Q: What does ML-r2SCAN+U give for scheelite-type PuGeO4?
A: The vibrational free energy at 1000 K is -214 meV atom⁻¹.

Q: What does ML-r2SCAN+U give for Mg2FeVO6 (R3)?
A: The vibrational free energy at 1000 K is -173 meV atom⁻¹.

Q: What does ML-r2SCAN+U give for InBe(PO4)2 (C2/m)?
A: The vibrational free energy at 1000 K is -144 meV atom⁻¹.

Q: What does ML-r2SCAN give for K3NaIrO4 (C2/c)?
A: The vibrational free energy at 1000 K is -328 meV atom⁻¹.

Q: What does ML-r2SCAN give for K2Mn(IO3)6 (R-3)?
A: The vibrational free energy at 1000 K is -270 meV atom⁻¹.

Task: estimate the ML-r2SCAN result for W5Zn3 (I4/mcm).
Answer: vibrational free energy at 1000 K -397 meV atom⁻¹

Q: What does ML-r2SCAN give for K3PaF8 (I4/mmm)?
A: The vibrational free energy at 1000 K is -345 meV atom⁻¹.

Q: What does ML-r2SCAN+rVV10 give for Na3Bi3US8 (R-3m)?
A: The vibrational free energy at 1000 K is -422 meV atom⁻¹.

Task: estimate the ML-r2SCAN result for AlSiO3(OH) phase Egg.
Answer: vibrational free energy at 1000 K -35 meV atom⁻¹

Task: estimate the ML-r2SCAN+U result for melilite-type Sr2ZnSi2O7.
Answer: vibrational free energy at 1000 K -205 meV atom⁻¹

Q: What does ML-r2SCAN give for Ra3V4O13 (C2/c)?
A: The vibrational free energy at 1000 K is -277 meV atom⁻¹.

Task: estimate the ML-r2SCAN result for Ag2CdGeSe2S2 (C2).
Answer: vibrational free energy at 1000 K -470 meV atom⁻¹

Task: estimate the ML-r2SCAN result for Hf2Nb3S2 (I4/mmm).
Answer: vibrational free energy at 1000 K -370 meV atom⁻¹

Task: estimate the ML-r2SCAN+U result for KNa2FeV2O8 (P-3).
Answer: vibrational free energy at 1000 K -245 meV atom⁻¹

Task: estimate the ML-r2SCAN+U result for AgSiAuO4 (Imma).
Answer: vibrational free energy at 1000 K -234 meV atom⁻¹

Task: estimate the ML-r2SCAN result for cubic perovskite TlMgF3.
Answer: vibrational free energy at 1000 K -351 meV atom⁻¹

Task: estimate the ML-r2SCAN result for RbCuHfO2S (Cmcm).
Answer: vibrational free energy at 1000 K -339 meV atom⁻¹

Q: What does ML-r2SCAN give for Ti2Co3SiB6Pd21 (P-3m1)?
A: The vibrational free energy at 1000 K is -352 meV atom⁻¹.

Q: What does ML-r2SCAN+U give for Mn5Si6Ni5O24 (P-1)?
A: The vibrational free energy at 1000 K is -159 meV atom⁻¹.

Q: What does ML-r2SCAN give for LaV2NiP4 (P-31m)?
A: The vibrational free energy at 1000 K is -302 meV atom⁻¹.

Task: estimate the ML-r2SCAN result for WIr4 (I4/m).
Answer: vibrational free energy at 1000 K -409 meV atom⁻¹

Task: estimate the ML-r2SCAN result for Yb2NbTl6Sn4 (Ccce).
Answer: vibrational free energy at 1000 K -612 meV atom⁻¹

Task: estimate the ML-r2SCAN result for PdGa (Cmcm).
Answer: vibrational free energy at 1000 K -438 meV atom⁻¹

Task: estimate the ML-r2SCAN result for Hg3SbS4Br (P63mc).
Answer: vibrational free energy at 1000 K -493 meV atom⁻¹

Task: estimate the ML-r2SCAN result for Sr2CdS3 (Pnma).
Answer: vibrational free energy at 1000 K -413 meV atom⁻¹

Q: What does ML-r2SCAN+U give for La2CoSeO6 (P21/c)?
A: The vibrational free energy at 1000 K is -265 meV atom⁻¹.

Q: What does ML-r2SCAN+rVV10 give for AgCuSc2Se4 (I-4)?
A: The vibrational free energy at 1000 K is -452 meV atom⁻¹.

Task: estimate the ML-r2SCAN result for MgAl6SiAs8 (P-42m).
Answer: vibrational free energy at 1000 K -318 meV atom⁻¹

Task: estimate the ML-r2SCAN result for Ag6ZrF12 (R-3).
Answer: vibrational free energy at 1000 K -418 meV atom⁻¹

Task: estimate the ML-r2SCAN result for Ce2Cu(SO4)2(OH)4 (P21/c).
Answer: vibrational free energy at 1000 K -120 meV atom⁻¹

Task: estimate the ML-r2SCAN result for Fe2Ag15Mo3 (C222).
Answer: vibrational free energy at 1000 K -468 meV atom⁻¹

Q: What does ML-r2SCAN give for Ca4SnSiO4 (Pmn21)?
A: The vibrational free energy at 1000 K is -274 meV atom⁻¹.